Surrogate-model predictions

Calculations on a nearest-neighbor Cl_i–Te_O pair in α-aluminum oxide (R-3c) with surrogate HSE06 (remark: shallow levels aren't counted) yield a transition level above valence band (+5/+4) of 0.19 eV. With ML-estimated HSE06, we obtain for a nearest-neighbor Cr_i–C_Hf pair in baddeleyite-type hafnia (remark: shallow levels aren't counted) a transition level above valence band (-2/-3) of 4.8 eV. Calculations on Ta diffusing interstitially in silicon carbide (SiC) (P63mc) (4H, q = +3) with ML-predicted r²SCAN yield a migration barrier of 2.15 eV. With ML-HSE06, we obtain for Nb on In's site next to Re on In's site in InGaZnO4 (P2/m) (an ordered alloy) (remark: shallow levels aren't counted) a transition level above valence band (+5/+4) of 1.29 eV. With estimated HSE06, we obtain for a nearest-neighbor Mg_Al–In_Al pair in aluminum nitride (AlN) a binding energy (positive if they attract) (In_Al(0) + Mg_Al(-1) → In_Al–Mg_Al(-1)) of -0.05 eV. Calculations on a nearest-neighbor Be_i–Be_i pair in gallium(III) nitride (GaN) with ML-estimated HSE06 yield a binding energy (positive if they attract) (Be_i(+2) + Be_i(+2) → Be_i–Be_i(+4)) of -1.53 eV. Calculations on a nearest-neighbor Zr_O–Mg_Hf pair in ordered Hf0.5Zr0.5O2 (Pc) (ordered alloy structure) with ML-HSE06 yield a binding energy (positive if they attract) (Mg_Hf(-2) + Zr_O(0) → Mg_Hf–Zr_O(-2)) of 0.69 eV. With estimated HSE06, we obtain for a nearest-neighbor Na_i–C_O pair in beta-gallium(III) oxide (remark: shallow levels aren't counted) a transition level below conduction band (+5/+3) of 2.33 eV. Calculations on a nearest-neighbor H_i–Na_B pair in h-boron nitride with ML-predicted HSE06 yield a binding energy (positive if they attract) (Na_B(0) + H_i(+1) → Na_B–H_i(+1)) of 2.49 eV. With ML-predicted HSE06, we obtain for a nearest-neighbor Ge_i–C_Ge pair in germanium (Ge) a binding energy (positive if they attract) (between neutral defects) of 1.18 eV. With ML-HSE06, we obtain for S on O's site next to interstitial N in alpha-quartz GeO2 (P3121) a binding energy (positive if they attract) (S_O(+1) + N_i(+2) → S_O–N_i(+3)) of 0.52 eV. With ML-r²SCAN, we obtain for La migration by the interstitial mechanism in ZrO2 (P42/nmc) (tetragonal, charge +3) a migration barrier of 2.27 eV. With ML-HSE06, we obtain for a nearest-neighbor P_Ca–Ga_Ca pair in cubic calcium fluoride (remark: shallow levels aren't counted) a transition level above valence band (+4/+2) of 2.98 eV. With ML-predicted r²SCAN, we obtain for diffusion of Si-site C via Si vacancies in silicon (Si) (q = -2) a migration barrier of 2.53 eV. Calculations on O on Se's site next to interstitial C in zinc-blende ZnSe (F-43m) with estimated HSE06 yield a binding energy (positive if they attract) (O_Se(0) + C_i(-1) → O_Se–C_i(-1)) of 0.84 eV. With ML-predicted HSE06, we obtain for a nearest-neighbor Ge_Be–As_O pair in wurtzite beryllia a binding energy (positive if they attract) (Fermi level at mid-gap) of 3.23 eV. With ML-predicted HSE06, we obtain for a nearest-neighbor Nb_Sc–B_Sc pair in cubic scandia (Ia-3) a binding energy (positive if they attract) (B_Sc(+1) + Nb_Sc(+2) → B_Sc–Nb_Sc(+3)) of 0.1 eV. With surrogate HSE06, we obtain for a nearest-neighbor F_i–C_In pair in c-indium(III) oxide a binding energy (positive if they attract) (between neutral defects) of 2.71 eV. Calculations on Ca on Si's site next to I on N's site in beta-Si3N4 (P63/m) with ML-HSE06 yield a binding energy (positive if they attract) (Ca_Si(-2) + I_N(+2) → Ca_Si–I_N(0)) of 3.15 eV.